# Machine-learning estimates for real and hypothetical materials

ML-r2SCANh run on magnesium cobalt manganese oxide MgCoMn3O8 [Cm, no. 8] finished: static dielectric constant ε_0 = 11.5
ML-r2SCANh run on La2MgZnP2S8 [Pna2_1, no. 33] finished: static dielectric constant ε_0 = 11.9
ML-r2SCAN+U and HSE06 run on Cs2KMnF6 [I4/mmm] finished: static dielectric constant ε_0 = 6.8
ML-r2SCANh run on potassium nickel vanadium oxide KNiV3O9 [P-1, no. 2] finished: static dielectric constant ε_0 = 9.3
ML-DFT (r2SCAN) run on rubidium sodium aluminum fluoride RbNa2AlF6 [P2_1/m, no. 11] finished: static dielectric constant ε_0 = 6.35
ML-DFT (r2SCAN) run on strontium calcium bismuth sulfide Sr2Ca2Bi2S [I4/mmm, no. 139] finished: static dielectric constant ε_0 = 27.4
ML-r2SCAN+rVV10 and HSE06 run on SnTe3P2Se6O8 [C2/c, no. 15] finished: static dielectric constant ε_0 = 13.5
ML-DFT (r2SCAN) run on nickel fluoride NiF2 [Cm, no. 8] finished: static dielectric constant ε_0 = 5.09
ML-DFT (r2SCAN) run on HfCu4TeSe3 [Fmm2, no. 42] finished: static dielectric constant ε_0 = 10.2
ML-r2SCAN and HSE06 run on Ba3BRu2O9 [P6_3/mmc, no. 194] finished: static dielectric constant ε_0 = 18.9
ML-HSEsol run on indium aluminum arsenide In2AlAs3 [C2, no. 5] finished: static dielectric constant ε_0 = 12.6
ML-r2SCANh run on Ga6Te2Se6S [R-3, no. 148] finished: static dielectric constant ε_0 = 9.7
ML-r2SCAN+U, with HSE06's ε∞ run on Na6Fe3(PO4)4 [I-43d, no. 220] finished: static dielectric constant ε_0 = 9.2
ML-r2SCAN+U and HSE06 run on SrO2 [C2] finished: static dielectric constant ε_0 = 8.6
ML-DFT (r2SCAN) run on gallium chromium sulfide GaCrS3 [Cccm, no. 66] finished: static dielectric constant ε_0 = 10.0
ML-r2SCAN+U and HSE06 run on NdBrF2 [P2_1/m, no. 11] finished: static dielectric constant ε_0 = 10.1